| crystal | symmetry | case | theory | remark | result |
|---|---|---|---|---|---|
| melt-quenched amorphous Fe–Zr–Si (82 at.% Fe, 8 at.% Zr and 10 at.% Si) | - | - | ML-r2SCAN meta-GGA | a learned potential made the glass | energy of formation from the elements -0.01 eV/atom |
| MnMoV2 | Fm-3m, #225 | - | ML-r2SCAN meta-GGA | - | formation energy from the elements -0.14 eV/atom |
| CdSnSb2 | I-42d | (103) surface | ML-r²SCAN+rVV10 | - | specific surface energy 0.61 J/m^2 |
| AlCrY2C | P4/mmm, #123 | neutral chromium vacancy (VCr), in the chromium-rich limit | ML-r2SCAN meta-GGA | - | defect formation energy 2.04 eV |
| Co3FeZn18Ba6 | Immm, #71 | - | ML-r2SCAN meta-GGA | - | bare plasma frequency ω_pl 2.04 eV |
| GaInSr3Ba2Te5As4 | P-1, #2 | - | ML-r²SCAN+rVV10 | - | electron effective mass m* 0.50 m_0 |
| Ce4Mg7Ge6 | C2/m | - | ML-r2SCAN meta-GGA | - | formation energy from the elements -0.60 eV/atom |
| Ti3Nb7Co3Si4Ru6 | Cmc2_1, #36 | - | ML-r2SCAN meta-GGA | - | predicted band-gap energy 0.00 eV |